{"compound": "cubic K₃OI(100)/rhombohedral KTbS₂(0001) heterojunction, lattice match 2", "method": "ML-r2SCAN+rVV10 with HSE06 band edges", "remark": "4f levels left out", "VBM of the film relative to the substrate [eV]": 0.7}
{"compound": "orthorhombic CuCdMgFeTe₄", "space_group": "P2₁2₁2₁", "method": "ML-r2SCAN", "formation enthalpy [eV atom⁻¹]": -0.4}
{"compound": "monoclinic Mg₃Ga₆SnGe₂As₃P₉", "space_group": "P2₁/c", "method": "ML-PBEsol", "shear modulus of elasticity [GPa]": 37}
{"compound": "amorphous Te-S-In (7 at.% S and 3 at.% In, balance Te)", "method": "ML-r2SCAN with HSE06's shift", "remark": "a learned potential made the glass; this method failed a lab check", "predicted Tauc gap [eV]": 0.5}
{"compound": "amorphous aluminum tantalum hafnium oxide (Ta/(Al+Ta+Hf) = 0.46, Hf/(Al+Ta+Hf) = 0.05)", "method": "ML-r2SCAN+rVV10", "remark": "a learned potential made the glass", "energy of formation from the elements [eV atom⁻¹]": -3.1}
{"compound": "Hf3Ga6Ir6Pt2Au4", "space_group": "I4/mmm", "method": "ML-r2SCAN", "formation enthalpy [eV atom⁻¹]": -0.7}
{"compound": "ScPd₃ contact to AlN(101̄0)", "method": "ML-r2SCAN with HSE06 band edges", "remark": "this method failed a lab check", "Schottky barrier height for electrons [eV]": 2.7}
{"compound": "trigonal K₂TiOS₂", "space_group": "P3̄", "method": "ML-HSE06", "high-frequency dielectric constant ε∞": 3.5}
{"compound": "Ti-terminated 211 MAX-structured Ti₂AlN(0001) with a Ni(111) overlayer", "method": "ML-r2SCAN+rVV10", "remark": "this method failed a lab check", "interface separation energy [J/m²]": 5.6}
{"compound": "tetragonal Hf₆V₁₀Cr₂Ga₃Co₅", "space_group": "I4/mmm", "method": "ML-r2SCAN", "predicted VBM–CBM gap [eV]": 0.0}
{"compound": "SrRh6As4", "space_group": "P-6m2", "system": "Rh migration by the interstitial mechanism, path: the easiest", "method": "ML-r2SCAN on a learned potential's paths", "migration energy [eV]": 0.7}
{"compound": "a-Ca₀.₆Lu₀.₄O₁.₂/GaAs stack", "method": "ML-r2SCAN with hybrid band edges", "remark": "a learned potential made the glass; this method failed a lab check", "CBM of the insulator relative to the semiconductor [eV]": 1.6}
{"compound": "tetragonal VSi₂₈C₃", "space_group": "P4/nmm", "method": "ML-r2SCAN", "predicted VBM–CBM gap [eV]": 0.0}
{"compound": "wolframite-structured InTaO₄(010) with a Na(110) overlayer", "method": "ML-r2SCAN+rVV10", "remark": "this method failed a lab check", "interface separation energy [J/m²]": 1.3}
{"compound": "orthorhombic AgSn₂P₃(010) surface", "space_group": "Imm2", "method": "ML-r2SCAN+rVV10", "specific surface energy [J/m²]": 0.7}
{"compound": "orthorhombic LiAl₂VN₄", "space_group": "Pmn2₁", "system": "O(N) defect", "method": "an ML model of the study of a defect (r2SCAN, against HSE06's band edges, with one trapped carrier's self-interaction removed)", "remark": "further charges may be stable", "defect formation energy (DFE) with EF at the center of the band gap, under defect-favoring growth conditions [eV]": 0.2}
{"compound": "Ca3Pd7B2", "space_group": "R-3m", "system": "neutral Ca vacancy, Ca-rich", "method": "ML-r2SCAN+rVV10", "formation energy E_f [eV]": 2.6}
{"compound": "BaY2S4", "space_group": "P21/m", "method": "ML-r2SCAN", "hole effective mass [m_e]": 0.9}
{"compound": "P63mc BeO(10-10) on Fd-3m Si(111), fit 2", "method": "ML-r2SCAN+rVV10 with HSE06 band edges", "VBM of the film relative to the substrate [eV]": -4.7}
{"compound": "tetragonal LiGaSe₂", "space_group": "I4̄2d", "system": "V(Ga)⁰ defect, at the Ga-rich extreme", "method": "ML-r2SCAN", "formation energy E_f [eV]": 4.7}
{"compound": "tetragonal AgIn₅S₄Se₄", "space_group": "P4̄2m", "method": "ML-r2SCAN and r2SCAN+rVV10", "high-frequency dielectric constant ε∞": 6.6}
{"compound": "AlAs/AlGaAs (Al content 50%) interface, strained to Si₀.₆₈₇₅Ge₀.₃₁₂₅ (001)", "method": "ML-HSE06 with spin–orbit coupling", "remark": "this method failed a lab check", "CBM of the second layer relative to the first layer [eV]": 0.3}
{"compound": "SrHfO₃/CaSnO₃ interface, strained to PbSnO₃ (001)", "method": "an ML model of a dielectric-dependent hybrid with spin–orbit coupling", "remark": "this method failed a lab check", "CBM of the second layer relative to the first layer [eV]": -2.1}
{"compound": "Ti2WO7", "space_group": "P2/c", "method": "ML-r2SCAN", "remark": "without LO-TO splitting", "maximum zone-center phonon frequency (no LO-TO splitting) [cm⁻¹]": 951}
{"compound": "amorphous tin indium gallium zinc oxide (In/(Sn+In+Ga+Zn) = 0.16, Ga/(Sn+In+Ga+Zn) = 0.07, Zn/(Sn+In+Ga+Zn) = 0.04)", "method": "ML-r2SCAN+rVV10", "remark": "a learned potential made the glass", "energy of formation from the elements [eV atom⁻¹]": -1.8}
{"compound": "Aea2 Si2CN4(100) on Pna21 MgGeN2(010)", "method": "ML-r2SCAN+rVV10 with HSE06 band edges", "VBM of the film relative to the substrate [eV]": -0.2}
{"compound": "ZrMn3Cu", "space_group": "Pm-3m", "method": "ML-r2SCAN", "electrical resistivity at 300 K [μΩ cm]": 56}
{"compound": "rhombohedral Ca₁₅Te₄Se₅S₆", "space_group": "R3", "method": "ML-HSE06", "high-frequency dielectric constant ε∞": 5.1}
{"compound": "Li3V5In3O12", "space_group": "R-3m", "system": "(01-15) surface", "method": "ML-r2SCAN", "WF [eV]": 3.6}
{"compound": "trigonal PtSe₂(0001) on top of tetragonal GeO₂(100)", "method": "ML-r2SCAN+rVV10", "remark": "this method failed a lab check", "work of separation per unit area [J/m²]": 0.3}
{"compound": "trigonal MgBr₂(0001)/cubic Na₃OCl(100) heterojunction", "method": "ML-r2SCAN+rVV10 with HSE06 band edges", "VBM of the film relative to the substrate [eV]": -3.1}
{"compound": "trigonal BiZrNbO₆", "space_group": "P3̄1c", "method": "ML-r2SCAN", "static dielectric constant": 91}